Surrogate-model predictions

monoclinic ZrO2 (P21/c), N_i interstitial next to interstitial Na
functional: ML-estimated HSE06
neutral-state association energy: 3.12 eV

α-quartz SiO2, P-on-Si substitution paired with interstitial Na at nearest-neighbour distance
functional: surrogate HSE06
association energy for P_Si(-1) + Na_i(+1) → P_Si–Na_i(0): 1.98 eV

α-Al2O3 (R-3c), Mg on Al's site next to Sn on Al's site
functional: ML-HSE06
remark: shallow levels aren't counted
location of ε(0/-2) above the valence band edge: 6.26 eV

quartz-type GeO2, single Zr atom replacing Ge as a nearest neighbour of one Y atom in place of a host Ge atom
functional: surrogate HSE06
remark: shallow levels aren't counted
+1/0 level, VBM-referenced: 1.37 eV

wurtzite AlN (P63mc), Be_Al-K_Al complex
functional: ML-HSE06
binding energy of the complex formed via Be_Al(0) + K_Al(0) → Be_Al–K_Al(0): 1.38 eV

bixbyite Y2O3, Na at a site normally held by Y with Mg occupying one Y site as its nearest neighbour
functional: ML-estimated HSE06
remark: shallow levels aren't counted
transition level for -1/-2 relative to the VBM: 1.65 eV

germanium, Sb on the Ge site next to a Mn interstitial
functional: surrogate HSE06
binding energy evaluated at mid-gap: -0.12 eV

bulk 2H-MoS2, nearest-neighbour configuration of an extra Cu atom between lattice sites and one Cl atom in place of a host S atom
functional: ML-estimated HSE06
binding energy when E_F lies at the conduction band's bottom: 0.44 eV

3C-SiC, interstitial vanadium diffusion, 1+ charge state
functional: estimated r²SCAN
migration barrier: 2.79 eV

crystalline InGaZnO4, with Ga and Zn ordered in rows, Mn on In's site next to interstitial Cr
functional: estimated HSE06
association energy for Mn_In(0) + Cr_i(+3) → Mn_In–Cr_i(+3): 0.45 eV

silicon, first-neighbour pair formed by the Mn_i defect and the Zn-on-Si substitution
functional: estimated HSE06
binding energy (positive if they attract) (Zn_Si(-2) + Mn_i(+1) → Zn_Si–Mn_i(-1)): 1.5 eV

bixbyite In2O3, Li_In-P_O complex
functional: estimated HSE06
charge-neutral pair binding energy: 4.71 eV